Estimates, from a fitted model

# ML-estimated band gap [eV]; ML-estimated atomic volume [Å³/atom]
GaAs0.79Sb0.21 is 0.95, 23.8
Sr2AlCoO5 is 1.99, 13.24
Na3WSe4F is 2.49, 24.8
NaYbSe0.04S1.96 is 2.62, 21.9
Sn0.15Te0.34Pb0.66Se0.85 is 0.43, 29.5
La2ZnSe4 is 1.99, 25.8
ScLaS3 is 2.20, 22.4
EuGa2SiSe6 is 2.31, 25.3